Estimates, from a fitted model

# ML-estimated average atomic volume [Å^3]; ML-estimated highest phonon frequency [cm^-1]; ML-estimated enthalpy of formation ΔH_f [eV per atom]
AsS2F6 = 17.3 800 -1.67
KCu0.95Co0.05Cl3 = 24 320 -1.39
SrCa18H2Pt3O26 = 13.1 880 -2.72
NdSn2Yb3 = 29 160 -0.77
CsSmTe2 (space group R-3m) = 40 140 -1.62
CaPAgO4 = 12.9 1100 -2.48
SrLuCo4O7 = 12.8 680 -2.06
Nb4SiO8 = 11.9 840 -2.67